{"formula": "monolayer WS2 on NiTe2", "xc": "ML-r²SCAN+rVV10 with HSE06 band edges", "remark": "this method failed a lab check", "Schottky barrier height for electrons [eV]": 0.8}